Machine-learned estimates follow: all values approximate what the named method would give, and none is a calculation or measurement. Some random noise has been added.

For interstitial Al next to interstitial Cl in diamond cubic Si (Fd-3m), we find the ML-estimated HSE06 pairing energy (neutral pair from neutral constituents, energy released on pairing) to be 0.86 eV.
The E_bind (positive = bound) for neutral defects for the complex formed by a substitutional Br dopant and a substitutional Zr dopant in diamond-cubic germanium, according to ML-estimated HSE06, is about 2.6 eV.
For the relaxed work of separation of the Ru (0001)-on-rutile-type OsO2 (110) interface carrying N at a coverage of 0.30 ML (remark: this method has passed no lab check, and failed one on pairs that react), ML-estimated r²SCAN+rVV10 yields 2.4 J/m2.
For the Bi2Ge2V complex in diamond cubic silicon (Fd-3m) (remark: all defects neutral), ML-estimated HSE06 gives the total cluster binding energy as about 4.59 eV.
Evaluating the relaxed work of adhesion for CuPd (110) on rhombohedral perovskite-type LaAlO3 (10-14) with Mg impurities at 4.9e14 cm⁻² between them (remark: this method failed a lab check: a work of adhesion's change between two substrates) with ML-estimated r²SCAN+rVV10 gives about 1.5 J/m2.
The work of separation after relaxation obtained with ML-estimated r²SCAN+rVV10 for Mg (0001) in contact with CrB-type YSi (010) across an interface containing S at 8.1 atoms per nm² (remark: this method has passed no lab check, and failed one on pairs that react) is 1.5 J/m2.
The ML-estimated r²SCAN+rVV10 interfacial work of separation (both surfaces relaxed, impurity retained by the one that binds it more strongly) for SiC (110) (zinc blende type) covered first with S at a coverage of 1.05 ML and then with Cd (0001) (remark: this method failed its lab check) is about 1.3 J/m2.
This section concerns Al_Ga–Si_Zn in monoclinic GaInO4Zn (P2/m, long-range-ordered alloy), whose complex binding energy (energy cost of separating the pair) for neutral defects in ML-estimated HSE06 is about 0.6 eV.
